# Properties predicted by machine learning for known or invented materials

crystal; space group; theory; Debye-averaged speed of sound [km/s]
VMnRuS; Pmmm; ML-r2SCAN; 3.4
MoMnGe; P-6m2; ML-r2SCAN; 3.4
Co3PdAs2; P4mm; ML-r2SCAN; 2.6
HfV2AuSe12S2; C2/m; ML-r2SCAN+rVV10; 1.7